# Surrogate-model predictions

When a (001)-oriented surface of NaLiRhF5 (sodium lithium rhodium fluoride) (#15) (from the bulk band edges) is calculated with ML-hybrid DFT (HSE06), the E_vac − E_VBM is 7.44 eV.